Properties predicted by machine learning for known or invented materials.

crystal; symmetry; theory; remark; predicted electronic band gap [eV]
Sr2AuP2; C2/m; ML-HSE06; -; 0.00
LaMoSe4; #15; ML-HSE06; -; 0.15
C18H15N3O4; #2; ML-G0W0 with spin-orbit coupling; -; 3.98
La2AlSe5; #8; ML-HSE06+D3; -; 0.91
Rb2Li6In10Ge3Se25; P-1; ML-GW (G₀W₀@r2SCAN); -; 2.65
SrSm3W16O48; P42/mmc; ML-HSE06; 4f levels left out; 0.00
HfCoCuSn; #216; ML-HSE06; -; 0.00
In2Ag2PaSe4; #12; ML-HSE06; -; 1.00
CeTi4Bi3S3O9; #9; ML-HSE06; -; 0.76
C20H24CrN14O4; #2; ML-HSE06; -; 2.86
AgS; Cmc21; ML-HSE06; -; 0.00
Ag2HgGeSeS3; #31; ML-G0W0 with spin-orbit coupling; -; 1.05
KHg2Cl5; #11; ML-G0W0 with spin-orbit coupling; -; 4.63
CaAl2C2; #164; ML-HSE06; -; 1.66
KSrVO4; #62; ML-HSE06; -; 5.52
NaMnTe4; #12; ML-HSE06; -; 0.00
Rb2Fe2O3; #8; ML-HSE06; -; 2.52
SbCuOS; P4/nmm; ML-HSE06; -; 1.01
K5SmSb2As4; Pm-3; ML-HSE06; 4f levels left out; 1.50
Hf6ZrTiSe8O8; #2; ML-HSE06; -; 1.25
Ba2MgSeO6; #225; ML-HSE06; -; 2.71
BiSbS; #59; ML-HSE06; -; 0.00
CaMg2(PO4)2; #5; ML-HSE06; -; 6.69
LiSrInP2; #119; ML-HSEsol; -; 1.45
BaMg2(PO4)2; #4; ML-PBE0; -; 7.45
RbV3O8; #68; ML-GW (G₀W₀@r2SCAN); -; 3.65
Ag2WSe4; #111; ML-HSE06; -; 1.64
ScAg3Te3O12; #62; ML-HSE06; -; 1.72
Ti8O15; #12; ML-HSE06; -; 0.72
Rb2Hg3Se4; #72; ML-HSE06; -; 2.16
AgBiS2; #166; ML-HSE06; -; 1.08
YN; P-3m1; ML-HSE06; -; 1.30